Machine-learning estimates, not calculations

Within ML-r2SCAN+rVV10, a film of Si<sub>3</sub>N<sub>4</sub>(0001) [P6<sub>3</sub>/m] on Bi<sub>2</sub>O<sub>2</sub>S(011) [Pnnm] is found to have a work of separation of 1.59 J/m².
Pm-3m TmAu(111) on I4/mmm NbPd3(101) was studied in ML-r2SCAN+rVV10, where its work of separation equals 3.59 J/m².
Within ML-r2SCAN+rVV10, I4/mmm HfH2(101) on P63/mmc Mg(0001) is found to have a work of separation of 1.57 J/m².
Within ML-r2SCAN+rVV10, a film of SrNbO<sub>3</sub>(010) [Pnma] on WC(10-10) [P-6m2] is found to have a work of separation of 3.28 J/m².
the interface between La(001) and ZrO<sub>2</sub>(−111) (baddeleyite type) was studied in ML-r2SCAN+rVV10 (remark: this method failed a lab check: a work of adhesion's change between two substrates), where its work of separation equals 1.49 J/m².
Within ML-r2SCAN+rVV10, a film of Ir<sub>2</sub>Si(001) [Pnma] on ZrPtGe(001) [Pnma] is found to have a work of separation of 3.78 J/m².
a film of Zr<sub>2</sub>Se(010) [Pnnm] on KDyS<sub>2</sub>(0001) [R-3m] was studied in ML-r2SCAN+rVV10 (remark: this method failed a lab check: work of separation), where its work of separation equals 0.33 J/m².
Within ML-r2SCAN+rVV10, a film of 4H SiC(0001)B on KCl(100) [Fm-3m] is found to have a work of separation of 0.56 J/m².
Within ML-r2SCAN+rVV10, a film of Cu<sub>3</sub>Sn(021) [Pmmn] on ZrNi<sub>3</sub>(10-10) [P6<sub>3</sub>/mmc] is found to have a work of separation of 3.53 J/m².
Within ML-r2SCAN+rVV10, a film of HfN(100) [Fm-3m] on Na<sub>3</sub>OCl(110) [Pm-3m] (remark: this method failed a lab check: work of separation) is found to have a work of separation of 0.75 J/m².
Within ML-r2SCAN+rVV10, Fm-3m RbF(100) on C2/m Al2O3(100) is found to have a work of separation of 0.66 J/m².
Within ML-r2SCAN+rVV10, a film of MnIr(112) [P4/mmm] on TiGa<sub>3</sub>(112) [I4/mmm] is found to have a work of separation of 3.64 J/m².
Within ML-r2SCAN+rVV10, a film of CsO(011) [Immm] on ZnGeP<sub>2</sub>(101) [I-42d] is found to have a work of separation of 0.53 J/m².
Within ML-r2SCAN+rVV10, a film of Sn(100) [I4<sub>1</sub>/amd] on Ta<sub>2</sub>Ni(110) [I4/mcm] is found to have a work of separation of 3.35 J/m².
a film of Cu<sub>3</sub>Al(100) [Pmmn] on V<sub>5</sub>Si<sub>3</sub>(101) [I4/mcm] was studied in ML-r2SCAN+rVV10, where its work of separation equals 3.44 J/m².
Within ML-r2SCAN+rVV10, a film of W(100) [Im-3m] on NiB(010) [Cmcm] is found to have a work of separation of 4.21 J/m².